Rough figures, taken from calculations and perturbed at random

{"formula": "cubic scandium oxide", "case": "nearest-neighbor F_O–Zr_Sc pair", "xc": "approximate HSE", "binding energy Eb for F_O• + Zr_Sc× -> (F_O-Zr_Sc)• (positive = bound) [eV]": -0.17}
{"formula": "4H-silicon carbide", "sg": "No. 186", "case": "nearest-neighbor N_C–O_C pair", "xc": "approximate HSE", "binding energy Eb for neutral defects (positive = bound) [eV]": 0.42}
{"formula": "diamond cubic silicon", "case": "nearest-neighbor Pt_Si–S_Si pair", "xc": "approximate HSE", "binding energy Eb for Fermi level in the middle of the gap (positive = bound) [eV]": 1.3}
{"formula": "wurtzite gallium nitride", "case": "nearest-neighbor Fe_Ga–Ga_i pair", "xc": "approximate HSE", "remark": "Fe_Ga–Ga_i(+2) has rearranged away from the named sites", "binding energy Eb for Fe_Ga× + Ga_i•• -> (Fe_Ga-Ga_i)•• (positive = bound) [eV]": 3.38}
{"formula": "wurtzite zinc oxide", "sg": "No. 186", "case": "nearest-neighbor Na_Zn–S_O pair", "xc": "approximate HSE", "remark": "Na_Zn–S_O(+5) can rearrange into a lower defect; the host may rearrange around Na_Zn–S_O(+5); Na_Zn–S_O(+5) may not be converged; a level of Na_Zn may be missing; the host may rearrange around S_O(+2)", "binding energy Eb for Na_Zn′ + S_O•• + 4 h⁺ -> (Na_Zn-S_O)••••• (positive = bound) [eV]": 4.52}
{"formula": "InGaZnO4", "sg": "P2/m", "case": "Sn on In's site next to a vacancy of Ga, an ordered alloy", "xc": "approximate HSE", "remark": "the host may rearrange around Sn_In–v_Ga(+1); the host may rearrange around v_Ga(0); v_Ga can rearrange into a lower defect", "binding energy Eb for Sn_In• + V_Ga× -> (Sn_In-V_Ga)• (positive = bound) [eV]": -0.15}
{"formula": "zinc-blende ZnS", "sg": "No. 216", "case": "nearest-neighbor Cl_S–V_S pair", "xc": "approximate HSE", "remark": "the host may rearrange around Cl_S–v_S(0)", "binding energy Eb for neutral defects (positive = bound) [eV]": 0.84}
{"formula": "CuAu-I ordered InGaAs2", "sg": "No. 115", "case": "nearest-neighbor Si_Ga–Si_Ga pair, ordered mixed crystal", "xc": "approximate HSE", "remark": "Si_Ga–Si_Ga(+2) can rearrange into a lower defect", "binding energy Eb for Si_Ga• + Si_Ga• -> (Si_Ga-Si_Ga)•• (positive = bound) [eV]": -0.38}
{"formula": "monoclinic HfO2", "sg": "P21/c", "case": "Sn on Hf's site next to W on Hf's site", "xc": "approximate HSE", "binding energy Eb for Sn_Hf× + W_Hf• -> (Sn_Hf-W_Hf)• (positive = bound) [eV]": 0.08}
{"formula": "ZB indium phosphide", "case": "nearest-neighbor Mg_In–S_P pair", "xc": "approximate HSE", "binding energy Eb for Mg_In′ + S_P• -> (Mg_In-S_P)× (positive = bound) [eV]": 0.17}
{"formula": "cuprite cuprous oxide", "case": "nearest-neighbor N_O–V_Cu pair", "xc": "approximate HSE", "remark": "the host may rearrange around v_Cu(0)", "binding energy Eb for neutral defects (positive = bound) [eV]": 0.09}
{"formula": "rutile titanium dioxide", "sg": "No. 136", "case": "nearest-neighbor Ga_Ti–V_O pair", "xc": "approximate HSE", "remark": "sensitive to the host's soft mode", "binding energy Eb for Ga_Ti× + V_O•• -> (Ga_Ti-V_O)•• (positive = bound) [eV]": 0.13}
{"formula": "beta-gallium oxide", "sg": "No. 12", "case": "nearest-neighbor C_O–Ge_Ga pair", "xc": "approximate HSE", "binding energy Eb for Fermi level in the middle of the gap (positive = bound) [eV]": -0.55}
{"formula": "HZO (HfZrO4)", "sg": "No. 7", "case": "nearest-neighbor Sc_Hf–W_Hf pair, ordered mixed crystal", "xc": "approximate HSE", "remark": "some electrons of Sc_Hf–W_Hf(-5) may be the host's own; some electrons of W_Hf(-4) may be the host's own", "binding energy Eb for Sc_Hf′ + W_Hf′′′′ -> (Sc_Hf-W_Hf)′′′′′ (positive = bound) [eV]": -0.56}
{"formula": "zinc-blende SiGe", "sg": "No. 216", "case": "nearest-neighbor P_Ge–P_Si pair, ordered mixed crystal", "xc": "approximate HSE", "remark": "P_Ge–P_Si can rearrange into a lower defect; P_Si(+1) can rearrange into a lower defect", "binding energy Eb for Fermi level in the middle of the gap (positive = bound) [eV]": -0.52}
{"formula": "zinc-blende gallium arsenide", "sg": "No. 216", "case": "nearest-neighbor Be_Ga–V_As pair", "xc": "approximate HSE", "remark": "v_As can rearrange into a lower defect", "binding energy Eb for Fermi level in the middle of the gap (positive = bound) [eV]": 0.58}